Calculated results with some random noise added

approximate HSE06 gives the V_O-V_O pair in alpha-quartz GeO2 (space group P3121) a 0/-1 level, VBM-referenced of 4.76 eV. approximate HSE06 gives the V_Zn defect and a single Ag atom replacing Zn on neighbouring sites in zinc-blende ZnS (space group F-43m) (remark: Ag_Zn–v_Zn(+1) can rearrange into a lower defect; the host may rearrange around Ag_Zn–v_Zn(+1); the host may rearrange around Ag_Zn–v_Zn(0); Ag_Zn–v_Zn can rearrange into a lower defect) a thermodynamic +1/0 level above the valence band of -0.07 eV. approximate HSE06 predicts that a single H interstitial paired with one Cu atom in place of a host Zn atom at nearest-neighbour distance in wurtzite ZnO (space group P63mc) has a binding energy of the neutral pair of 1.24 eV. approximate r2SCAN predicts that vacancy-mediated B_Si (V_Si partner) with charge 0 in silicon (unpaired electrons: 1) has a migration barrier (in all three dimensions) of 2.87 eV. approximate r2SCAN predicts that vacancy-mediated C diffusion in Ge (space group Fd-3m) (diamond-cubic, on Ge's site, paired with a vacancy of Ge, charge 0) (remark: The final single points moved r2SCAN's barrier by -0.16 eV, so it depends on the k-points, or on which electronic state a run finds; At the lowest form or the saddle a carrier is only weakly bound, and spreads over much of the supercell) has a migration barrier (in all three dimensions) of 1.91 eV. approximate r2SCAN predicts that vacancy-mediated B_In (V_In partner) [-3] in InP (space group F-43m) (zinc-blende) has a migration barrier (in all three dimensions) of 2.39 eV. approximate HSE06 gives In on Ga's site next to O on As's site in zinc-blende GaAs a Fermi-level-dependent binding energy at mid-gap of 0.19 eV. approximate HSE06 gives the Mg_Zr-V_O pair in monoclinic ZrO2 a ε(0/-1) measured down from the conduction band edge of 0.84 eV. approximate r2SCAN predicts that Ag on interstitial sites in the +1 charge state in β-Ga2O3 has a diffusion barrier (along [0 1 0]) of 0.39 eV. approximate HSE06 gives Ti on Hf's site next to a vacancy of O in monoclinic HfO2 a transition level above valence band (+2/+1) of 3.2 eV. approximate HSE06 gives Zn in place of one Ga atom next to the Ga vacancy in InGaZnO4 (space group P2/m) (an ordered alloy) (remark: the host may rearrange around Zn_Ga–v_Ga(0); the host may rearrange around v_Ga(0); v_Ga can rearrange into a lower defect) a binding energy (positive if they attract) (between neutral defects) of 1.64 eV. approximate HSE06 predicts that a complex of a single O atom replacing F and H at an interstitial site at nearest-neighbour separation in CaF2 (space group Fm-3m) has a binding energy (positive if they attract) (O_F(-1) + H_i(+1) → O_F–H_i(0)) of 2.88 eV. approximate HSE06 gives a nearest-neighbor pair of a missing O atom and N at an O site in rhombohedral LaAlO3 a complex binding energy, N_O(-1) + v_O(0) → N_O–v_O(-1) of 0.13 eV. approximate HSE06 predicts that a complex of a hafnium atom occupying an yttrium site and the oxygen vacancy in cubic Y2O3 (space group Ia-3) (remark: at or just beyond a band edge in HSE06) has an energy of the -2/-3 transition above the valence band top of 5.77 eV. approximate HSE06 gives Si on Hf's site in hafnon, HfSiO4 (remark: the host may rearrange around Si_Hf(+2)) a ε(+2/+1) referenced to the valence band edge of 0.16 eV. approximate DFT-r2SCAN predicts that interstitial vanadium diffusion in zinc blende cadmium telluride (q = +2, unpaired electrons: 3) (remark: The search reached its limit of time before it had tried every likely hop, so a lower path is likelier than usual; By the program's test, r2SCAN's top is a crossing of two electronic states, and not a smooth saddle) has a migration barrier for 3D diffusion of 1.14 eV. approximate HSE06 gives the nearest-neighbour configuration of a vacant Mo site and the Mo vacancy in 2H-MoS2 (space group P63/mmc) (remark: v_Mo–v_Mo can rearrange into a lower defect) a binding energy with pair and constituents neutral of 3.22 eV. approximate HSE06 predicts that the Ge_Si-Ti_Si complex in 4H-SiC has a reaction energy gain for Ge_Si(0) + Ti_Si(0) → Ge_Si–Ti_Si(0) of -0.45 eV. approximate HSE06 predicts that Hf on La's site next to a vacancy of O in A-La2O3 has a transition level above valence band (+1/-2) of 4.53 eV. approximate r2SCAN gives Ti in interstitial configuration in the +2 charge state in BeO (space group P63mc) (wurtzite, unpaired electrons: 2) a hopping barrier for long-range diffusion (within the (0 0 1) plane) of 1.35 eV. approximate HSE06 predicts that C on Ga's site next to Mn on Ga's site in α-GaN has a defect-pair binding energy for C_Ga(+1) + Mn_Ga(+2) → C_Ga–Mn_Ga(+3) of 0.26 eV. approximate HSE06 predicts that a complex of As on the Si site and N on the O site in alpha-quartz SiO2 has a defect-pair binding energy for As_Si(+1) + N_O(0) → As_Si–N_O(+1) of 0.96 eV. approximate HSE06 predicts that a V_B vacancy beside an oxygen atom occupying a nitrogen site in bulk hexagonal BN (remark: v_B(-3) may not be converged; v_B can rearrange into a lower defect) has an association energy for O_N(+1) + v_B(-3) → O_N–v_B(-2) of 5.64 eV. approximate HSE06 predicts that F substituting for O paired with P at a Si site in Si2N2O (space group Cmc21) has a transition level below conduction band (+2/+1) of 5.06 eV.